Estimated by a model fitted to DFT

{"compound": "orthorhombic BaPdS2(110)/trigonal MgCl2(0001) interface", "method": "ML-r2SCAN+rVV10", "work per unit area to separate the interface into two free surfaces [J/m^2]": 0.23}
{"compound": "P4/nmm NdOCl(001) on P63/mmc CuScO2(11-20)", "method": "ML-r2SCAN+rVV10", "work per unit area to separate the interface into two free surfaces [J/m^2]": 0.54}